{"compound": "NaLi6IrO6", "space_group": "C2/m", "method": "ML-HSE", "ion-clamped dielectric constant": 3.86}
{"compound": "SrMg2Bi2(10-11)/MoSe2(0001) junction", "method": "ML-r²SCAN+rVV10", "remark": "this method failed a lab check", "interfacial work of separation [J/m^2]": 0.37}
{"compound": "Ti3C2Cl2/monolayer HfSe2", "method": "ML-r²SCAN+rVV10 with HSE06 band edges", "remark": "this method failed a lab check", "n-type Schottky barrier height [eV]": 0.23}
{"compound": "HfRh on GaN(10-10)", "method": "ML-r²SCAN with HSE06 band edges", "remark": "this method failed a lab check", "n-type Schottky barrier height [eV]": 0.65}
{"compound": "Ag2TiTe2O", "space_group": "Ibam", "method": "ML-G0W0 with spin-orbit coupling", "predicted band gap E_g [eV]": 0.80}
{"compound": "NiLiAl3", "space_group": "P3m1, no. 156", "method": "ML-r²SCAN", "bulk modulus [GPa]": 95}
{"compound": "FeSnCl6", "space_group": "P-1, no. 2", "system": "at 300 K", "method": "ML-r²SCAN+U", "monoisotopic lattice thermal conductivity [W/mK]": 1.99}
{"compound": "AlHf on amorphous HfO2 with 7 O/nm² between them", "method": "ML-r²SCAN", "remark": "a learned potential made the glass; this method failed a lab check", "EWF [eV]": 3.51}
{"compound": "Y2ZnHg4", "space_group": "P-4m2, no. 115", "system": "(112) face", "method": "ML-r²SCAN", "E_vac − E_F [eV]": 3.78}
{"compound": "Sr9ZrTl3Ga3Pt36", "space_group": "Pmc2_1, no. 26", "method": "ML-r²SCAN", "heat of formation [eV atom⁻¹]": -0.71}
{"compound": "CaPt4Ga6", "space_group": "I-42m, no. 121", "method": "ML-r²SCAN", "bare plasma frequency ω_pl [eV]": 3.14}
{"compound": "Zn2SiO4", "space_group": "Pnma, no. 62", "system": "(210) face", "method": "ML-GGA-PBEsol", "E_vac − E_VBM [eV]": 7.22}
{"compound": "SrNbVO6", "space_group": "C2/c, no. 15", "method": "ML-GGA-PBEsol", "ion-clamped dielectric constant": 5.19}
{"compound": "monolayer PdSe2 on Cu(110)", "method": "ML-r²SCAN+rVV10 with HSE06 band edges", "remark": "this method failed a lab check", "n-type Schottky barrier height [eV]": 0.87}
{"compound": "Ag3Fe(CO3)(PO4)", "space_group": "P2_1/m, no. 11", "method": "ML-r²SCAN+U", "electron band mass [m₀]": 0.58}
{"compound": "BaMg3Al2Sn2O10F2", "space_group": "C2, no. 5", "system": "temperature: 300", "method": "ML-r²SCAN", "r2SCAN-BTE orientationally averaged lattice thermal conductivity at 300 K in the isotopically pure limit [W/mK]": 5.3}